Estimates, from a fitted model

# ML-estimated room-temperature thermal conductivity [W/(cm K)]
Tl2GeS3 [C2/m, #12] = 0.0063
TbCrCuS4 = 0.0145
Ag2ZnSeI2 = 0.00262
Sr0.3Ba0.7Cu2Se2 = 0.0061
BaSnS3 = 0.0102
Ba2ZnP2 = 0.0128
CoPt2Br10 = 0.0107
GaSi2HO6 = 0.0472
Sm3In2Au = 0.086
NiBS2 = 0.084
V2S13Pb8 = 0.0053
Cu5I2O4 = 0.0238
BaLa2Se4 = 0.0107
SrSc2Se4 = 0.0185
Sr8Er2HfB6O22 = 0.0155
Os3BiS4 = 0.0489
Dy2ZnSe4 = 0.0186
GeTe0.97Bi0.03 = 0.0169
LaSbTe2O = 0.0119
Na3Pr2YBr6Cl6 = 0.0063
CeB3P4 = 0.143
CuCr0.7Sn1.3S4 = 0.0116
Hf3Pd3Sb4 = 0.0233
Mg0.21Fe0.79O [Fm-3m, #225] = 0.060